Estimates for ideal, clean interfaces

P6/mmm YCu5(0001) on R-3 MnTiO3(01-12) was studied in ML-estimated r2SCAN+rVV10 (remark: this method failed a lab check: work of separation), where its W_sep equals 1.8 J m⁻².
Within ML-estimated r2SCAN+rVV10, tetragonal BaHfN₂(001) on kesterite-type Cu₂ZnGeTe₄(100) is found to have a W_sep of 0.54 J m⁻².
cubic ZrMo₂(110) on monoclinic La₂Si₂O₇(011) was studied in ML-estimated r2SCAN+rVV10 (remark: this method failed a lab check: work of separation), where its W_sep equals 1.66 J m⁻².
Within ML-estimated r2SCAN+rVV10, Fm-3m HgPo(100) on P3121 Te(10-10) (remark: this method failed a lab check: work of separation) is found to have a W_sep of 0.35 J m⁻².
Within ML-estimated r2SCAN+rVV10, I4/mcm Zr2Si(001) on R-3m Ba3P2O8(0001) (remark: this method failed a lab check: work of separation) is found to have a W_sep of 0.71 J m⁻².
rhombohedral Ni₃S₂(101̄1) on cubic HfPdSn(100) was studied in ML-estimated r2SCAN+rVV10 (remark: this method failed a lab check: work of separation), where its W_sep equals 1.98 J m⁻².
cubic LaRu₂(111) on cubic KBr(110) was studied in ML-estimated r2SCAN+rVV10 (remark: this method failed a lab check: work of separation), where its W_sep equals 0.56 J m⁻².
Within ML-estimated r2SCAN+rVV10, cubic HfN(100) on TaN(112̄0) (P6̄2m) is found to have a W_sep of 3.21 J m⁻².
Within ML-estimated r2SCAN+rVV10, Pnma Co2Si(100) on P21/m TaS3(10-1) is found to have a W_sep of 2.04 J m⁻².
R-3m B13C2(01-12) on Pnma Cr3C2(001) was studied in ML-estimated r2SCAN+rVV10, where its W_sep equals 5.33 J m⁻².
Fm-3m Co2MnGa(110) on P-421c Pd4Se(100) was studied in ML-estimated r2SCAN+rVV10, where its W_sep equals 3.85 J m⁻².
Within ML-estimated r2SCAN+rVV10, pyrite-type PdAs₂(100) on tetragonal Y₂BiO₂(001) is found to have a W_sep of 2.68 J m⁻².
Within ML-estimated r2SCAN+rVV10, cubic Mo₃Si(100) on tetragonal Ta₅Si₃(211) is found to have a W_sep of 4.56 J m⁻².
Within ML-estimated r2SCAN+rVV10, rhombohedral RbHoS₂(0001) on hexagonal CaAgP(101̄0) is found to have a W_sep of 1.08 J m⁻².
Within ML-estimated r2SCAN+rVV10, cubic ZnAl₂O₄(110) on cubic InSb(110) is found to have a W_sep of 0.6 J m⁻².
R3m CsGeI3(11-20) on Cmc21 BaZnF4(010) was studied in ML-estimated r2SCAN+rVV10, where its W_sep equals 0.23 J m⁻².
3C-Ag(100) on rutile-type RuO₂(101) was studied in ML-estimated r2SCAN+rVV10, where its W_sep equals 1.27 J m⁻².
Within ML-estimated r2SCAN+rVV10, Mn5Si3-type Ti₅Si₃(101̄1) on trigonal BaZnO₂(101̄0) (remark: this method failed a lab check: work of separation) is found to have a W_sep of 3.06 J m⁻².
Within ML-estimated r2SCAN+rVV10, Pmmn RuB2(100) on R-3m LaCuO2(01-12) (remark: this method failed a lab check: work of separation) is found to have a W_sep of 1.78 J m⁻².
Within ML-estimated r2SCAN+rVV10, cubic ZrRu(100) on cubic NaBr(100) (remark: this method failed a lab check: work of separation) is found to have a W_sep of 0.81 J m⁻².
Within ML-estimated r2SCAN+rVV10, cubic ZnSe₂(100) on cubic HfPdSn(100) is found to have a W_sep of 2.23 J m⁻².
Within ML-estimated r2SCAN+rVV10, a film of Ir(111) on Ti-terminated TiB₂(0001) (remark: this method has passed no lab check, and failed one on pairs that react) is found to have a W_sep of 6.51 J m⁻².
cubic ZnS(110) on cubic K₂Se(110) was studied in ML-estimated r2SCAN+rVV10, where its W_sep equals 0.67 J m⁻².
P63/mmc BaAgP(10-10) on P63/mmc BN(0001) was studied in ML-estimated r2SCAN+rVV10, where its W_sep equals 0.29 J m⁻².